amorphous As27Sb7Ge3Se63 was studied in ML-r2SCAN with HSE06's shift (remark: a learned potential made the glass; this method failed a lab check), where its estimated Tauc band gap equals 1.56 eV.
Within ML-r2SCAN meta-GGA, a solid solution of oxygen in silver at a temperature of 900 K is found to have a GB segregation free energy of -0.32 eV.
Ag15Ge2C3S8O16 (#160) was studied in ML-r2SCAN meta-GGA, where its estimated bandgap energy equals 0.00 eV.
Within an ML model of a dielectric-dependent hybrid+SOC, the junction between β-(In0.25Ga0.75)2O3 and β-Al0.25In0.25Ga1.5O3 on a (010) β-Al0.5In0.25Ga1.25O3 substrate (remark: this method failed a lab check) is found to have a ΔEc (second layer relative to the first layer) of 0.47 eV.
Within ML-r2SCAN with HSE06 band edges, bismuth on the scandium site in Ba4Sc3Sn5Bi3 (#216) (remark: further charges may be stable) is found to have a (0/-1) defect level above the top of the valence band of 0.60 eV.
Within ML-r2SCAN+rVV10 with HSE06 band edges, the graphite/SnO monolayer junction (remark: this method failed a lab check) is found to have an n-type SBH of 2.38 eV.
Within ML-r2SCAN meta-GGA, amorphous Co88Si12 (remark: a learned potential made the glass) is found to have an energy of formation of 0.01 eV atom⁻¹.
Within ML-r2SCAN meta-GGA, Ba2YV3O11 (#14) (at 300 kelvin) is found to have a κ_lat without phonon-isotope scattering of 1.16 W/m-K.
Ti8CuPt3O2 (#1) was studied in ML-r2SCAN meta-GGA, where its estimated bandgap energy equals 0.00 eV.
Within ML-r2SCAN+rVV10, cubic CuBr(110) deposited on monoclinic MgWO4(110) (remark: this method failed a lab check) is found to have a work of separation (WoS) of 0.33 J m-2.
a film of cubic YN(100) on cubic AgCl(100) was studied in ML-r2SCAN+rVV10 with HSE06 band edges, where its ΔEv (film relative to the substrate) equals 0.93 eV.
amorphous As41Ge13S16Se30 was studied in ML-r2SCAN with HSE06's shift (remark: a learned potential made the glass; this method failed a lab check), where its estimated Tauc band gap equals 1.47 eV.
Within ML-HSE06+SOC, the junction between AlGaSb (Al fraction 0.375) and InAlAs (In fraction 0.5) on a (110) InP substrate (remark: this method failed a lab check) is found to have a ΔEv (first layer relative to the second layer) of 1.05 eV.
Within ML-r2SCAN with HSE06 band edges, interstitial H in Mg2InPN4 (Pmn21) (remark: further charges may be stable) is found to have a (+1/0) defect level above the top of the valence band of 2.99 eV.
The neutral oxygen vacancy in HfV2O7 (#194) (O-rich regime) was studied in ML-r2SCAN meta-GGA, where its defect formation enthalpy ΔHf equals 4.71 eV.
The (101) surface of Zn6Co7AgPt8 (P4/mmm) was studied in ML-r2SCAN meta-GGA, where its work function Φ equals 4.61 eV.